formula; symmetry; system; method; remark; result
AuSn2; P-3m1; (02-21) surface; ML-r²SCAN+rVV10; -; surface energy 0.67 J/m²
cubic Fe2 Si1 Zr1; Fm-3m; -; ML-r²SCAN; -; mean electron mass 2.08 electron masses
Cd solute in hcp Co at 900 K; -; -; ML-r²SCAN; -; free energy of segregation to grain boundaries -0.58 eV
hexagonal Nb2 O9 Sr4; P63/m; carbon at the oxygen position (C_O), at the chemical potential limit most favorable to the defect; ML-r²SCAN with HSE06 band edges; further charges may be stable; formation energy with Fermi level in mid gap 3.23 eV
In0.6875Al0.3125Sb–In0.75Al0.25As0.75Sb0.25 heterointerface (substrate: Al0.6875Ga0.3125Sb(001)); -; -; ML-HSE06 + spin-orbit coupling; this method failed a lab check; hole barrier from the first layer into the second 0.53 eV
cooperite (platinous sulfide); -; hydrogen in an interstitial position (H_i); ML-r²SCAN with HSE06 band edges; further charges may be stable; transition level above valence band (+1/0) 1.61 eV
hexagonal lanthanum metal (La); P63/mmc; Ga in dilute solid solution; ML-r²SCAN; -; heat of solution from its element -0.91 eV
monoclinic In2 Te3 Tl2; C2/m; -; ML-r²SCAN; -; shear modulus 9.8 GPa
NaPbBi5O9; P21/c; Tl on Pb's site; ML-r²SCAN with HSE06 band edges; further charges may be stable; transition level above valence band (0/-1) 1.10 eV
BaSi6 on Si(110), with segregated Al; -; -; ML-r²SCAN; -; interface energy 0.39 J/m²
MgZnSi2SbP3; C2; Mg vacancy, in the growth that favours it most; ML-r²SCAN with HSE06 band edges; further charges may be stable; formation energy with Fermi level in mid gap 2.06 eV
CdZnTe2 (100) [zincblende (110)]/MgSiAs2 (001) interface, coincidence cell 2; -; -; ML-r²SCAN+rVV10 with HSE06 band edges; -; valence offset (film less substrate) 0.01 eV
a-Bi0.82Ca0.09Mg0.09O1.27N0.1; -; -; ML-r²SCAN; a learned potential made the glass; static dielectric constant 22.7
rhombohedral C5 Hf6 Sb2; R-3m; (01-12) surface plane; ML-r²SCAN+rVV10; -; work function 3.84 eV
amorphous Ti47Sb31La22 oxynitride with 40% N; -; -; an ML model of a learned potential; -; density 5.20 g/cm³
monoclinic Al3 Ga1 N4; Cm; temp. 300 K; ML-r²SCAN; -; isotopically pure lattice thermal conductivity 153 W/(m K)
monoclinic Ca1 K1 Sr1 Te4 Y1; P2/m; (001) surface plane; ML-r²SCAN+rVV10; -; surface energy 0.54 J/m²
hexagonal Al2 Mo6 Ni1; P-62m; -; ML-r²SCAN; -; plasma frequency 3.50 eV
monoclinic F12 Mg1 Pd2 Ra2 Sr1; C2/c; -; ML-HSE06; -; electronic permittivity 2.42
Ba9Ge3N10; P63/m; -; ML-r²SCAN; -; shear modulus 23.4 GPa
tetragonal Ca1 Eu1 H2 I2; P4mm; (112) surface plane, from the bulk band edges; ML-r²SCAN+rVV10; -; ionization potential 3.31 eV
tetragonal Gd1 Te6 Tl9; I4/m; -; ML-r²SCAN+rVV10 and PBEsol; -; static permittivity 55.3
Fm-3m NiSi2(111) on Pca21 HfO2(110); -; -; ML-r²SCAN+rVV10 with HSE06 band edges; this method failed a lab check; electron barrier 1.75 eV
PtIn2 (111) on top of SnO2 (110); -; -; ML-r²SCAN+rVV10; this method failed a lab check; work of separation 1.28 J/m²